Rough figures, taken from calculations and perturbed at random.

Property: VBO (bottom layer relative to the top layer); system: a vertical WSe$_{2}$/SbI$_{3}$ heterostructure of monolayers (remark: this method failed a lab check: barrier for holes); approximate r²SCAN+rVV10 with HSE06 band edges value: about -1.42 eV.
Density functional theory with approximate r²SCAN puts the impurity segregation energy (interface minus bulk Si$_{0.5}$Ge$_{0.5}$) for interfacial Cl_i in Si$_{0.5}$Ge$_{0.5}$/Si(110) (areal density 0.6 × 10¹⁴ cm⁻²) (remark: the alloy is an ordered stand-in) at about 0.04 eV.
Approximate HSE06 predicts the pair binding energy (neutral defects, isolated defects minus complex) for B on Ga's site next to Sn on Ga's site in zinc-blende GaAs (F-43m) to be about 0.25 eV.
The predicted (+3/+2) triple donor level below the conduction band for C on Al's site next to C on Al's site in alpha-Al2O3 (R-3c), using approximate HSE06, is 7.68 eV.
Here the E$_{form}$(vacancy) for migration of the $\mathrm{Zr_{Ta}}$–$\mathrm{V_{Ta}}$ pair in bcc Ta is given by approximate r²SCAN as about 3.28 eV.
For the Si$_{0.5}$Ge$_{0.5}$/Si(111) heterointerface (remark: the alloy is an ordered stand-in), the CBO (Si$_{0.5}$Ge$_{0.5}$ relative to Si) at the approximate HSE06 level of theory is about 0.00 eV.
The approximate dielectric-dependent hybrid + spin-orbit coupling number for the VBO (first layer relative to the second layer) of the junction between β-Al$_{0.25}$In$_{0.5}$Ga$_{1.25}$O$_{3}$ and β-Ga$_{1.75}$In$_{0.25}$O$_{3}$ grown on β-Al$_{0.25}$In$_{0.5}$Ga$_{1.25}$O$_{3}$(010) (remark: this method failed a lab check: barrier for holes) is about 0.00 eV.
In this work, the (-1/-3) transition level above the valence band for the point defect $\mathrm{W_{Hf}}$ in polar orthorhombic HfO$_{2}$ (No. 29) at the approximate r²SCAN level is about 4.6 eV.
Entry for B migration by the vacancy mechanism in Sc2O3 (Ia-3, bixbyite, on Sc's site, paired with a vacancy of Sc, charge -3): approximate HSE06 energy of the highest saddle point for an impurity jump = 2.20 eV.
The entry for a Σ7(123) grain boundary in W with H in hole 1 records the approximate LDA (VASP, on a learned potential's structure) segregation energy normalized by the number of defects as -1.37 eV.
The approximate r²SCAN migration energy (E$_{m}$) parallel to [0 0 1] for migration of the $\mathrm{F_{O}}$–$\mathrm{V_{O}}$ pair in α-quartz GeO$_{2}$ (+3 charge state) (remark: The guest and the vacancy have formal charges of one sign, so they may repel, and be kept together only by the definition; In r2SCAN a form with the empty site further from the guest, or the host further rearranged, lies up to 0.2 eV below the lowest compact form) is about 2.5 eV.
Approximate r²SCAN (Ansatz, unrelaxed, k points: 2, spin orbit: False) segregation energy E$_{seg}$ from the bulk for Sn in a void of the film (site 1, with 4 Ti and 5 Si as neighbours) at a contact of amorphous Ti0.50Si0.50 on Si, sample 23: about 0.92 eV.
Within approximate HSE06, the migration barrier for 3D percolation for Sn diffusing interstitially in rhombohedral AlLaO$_{3}$ (neutral) (remark: r2SCAN's barrier changed by -0.60 eV from the smaller supercell to the larger, so it may not be converged in the cell's size) comes to 1.4 eV.
